These calculated values have been blurred a little, so none is exact

1. garnet Y3Al5O12 [Ia-3d], migration of the In interstitial, q = +1: approximate hybrid DFT (HSE06) migration energy (E_m) for three-dimensional transport 0.34 eV